Estimates for ideal, clean interfaces

ML-r2SCAN+rVV10 run on cubic SrTl (100)/cubic ScAl3 (100) interface finished: W_sep = 2.05 J/m^2
ML-r2SCAN+rVV10 run on cubic Mo3Ge (100)/cubic ErSb (100) interface finished: W_sep = 2.16 J/m^2
ML-r2SCAN+rVV10 run on tetragonal Ir3Si (001)/hexagonal Ru (10-11) interface finished: W_sep = 5.81 J/m^2
ML-r2SCAN+rVV10 run on trigonal Ti2O (10-10)/hexagonal WC (10-10) interface finished: W_sep = 5.97 J/m^2
ML-r2SCAN+rVV10 run on D03-ordered Fe3Al (100)/cubic RuAl (110) interface finished: W_sep = 3.91 J/m^2
ML-r2SCAN+rVV10 run on I41/amd TiO2(101) on Fm-3m CsF(110) finished: W_sep = 0.71 J/m^2
ML-r2SCAN+rVV10 run on Zn(0001) on PdSi(011) (MnP structure) (remark: this method has passed no lab check, and failed one on pairs that react) finished: W_sep = 1.71 J/m^2
ML-r2SCAN+rVV10 run on bcc Cr (100)/hexagonal NiSb (10-11) interface finished: W_sep = 3.29 J/m^2
ML-r2SCAN+rVV10 run on Cmcm NbB(001) on P63/mcm Y5Ge3(10-10) finished: W_sep = 3.27 J/m^2
ML-r2SCAN+rVV10 run on B2 PrHg (111)/cubic Ge (100) interface (remark: this method failed a lab check: work of separation) finished: W_sep = 2.28 J/m^2
ML-r2SCAN+rVV10 run on cubic Sr3SnO (100)/tetragonal CoPt (100) interface finished: W_sep = 2.78 J/m^2
ML-r2SCAN+rVV10 run on tetragonal Mo3B2 (201)/monoclinic TiS3 (001) interface (remark: this method failed a lab check: work of separation) finished: W_sep = 1.94 J/m^2
ML-r2SCAN+rVV10 run on tetragonal Ba2ZrO4 (110)/tetragonal ScVO4 (110) interface finished: W_sep = 1.14 J/m^2
ML-r2SCAN+rVV10 run on face-centered cubic Au (100)/cubic PdCu3 (100) interface finished: W_sep = 3.19 J/m^2
ML-r2SCAN+rVV10 run on P-3m1 Ni2In3(10-10) on R-3 MgTiO3(0001) (remark: this method failed a lab check: work of separation) finished: W_sep = 1.15 J/m^2
ML-r2SCAN+rVV10 run on cubic HfW2 (110)/tetragonal Si3Ge (112) [diamond structure (110)] interface (remark: this method failed a lab check: work of separation) finished: W_sep = 4.91 J/m^2
ML-r2SCAN+rVV10 run on L12 ScRh3 (100)/β-ZrMo2O8 (001) interface (remark: this method failed a lab check: work of separation) finished: W_sep = 2.1 J/m^2
ML-r2SCAN+rVV10 run on α-GaGeTe (0001)/B1 MgO (100) interface finished: W_sep = 0.29 J/m^2
ML-r2SCAN+rVV10 run on tetragonal Ba2Nb5O9 (001)/tetragonal CdSnP2 (100) interface (remark: this method failed a lab check: work of separation) finished: W_sep = 0.87 J/m^2
ML-r2SCAN+rVV10 run on Fddd TiGe2(001) on Pm-3m ScAl3(111) finished: W_sep = 2.68 J/m^2
ML-r2SCAN+rVV10 run on Hf (0001)/Zr-terminated 211 MAX-type Zr2SnC (0001) interface (remark: this method has passed no lab check, and failed one on pairs that react) finished: W_sep = 3.64 J/m^2
ML-r2SCAN+rVV10 run on monoclinic La2Si2O7 (001)/tetragonal Si3Ge (210) [diamond structure (310)] interface finished: W_sep = 1.47 J/m^2
ML-r2SCAN+rVV10 run on rhombohedral LaAlO3 (0001)/trigonal La2O2Se (0001) interface finished: W_sep = 0.93 J/m^2
ML-r2SCAN+rVV10 run on Ir (001)/β-YF3-type YF3 (010) interface (remark: this method failed a lab check: a work of adhesion's change between two substrates) finished: W_sep = 0.48 J/m^2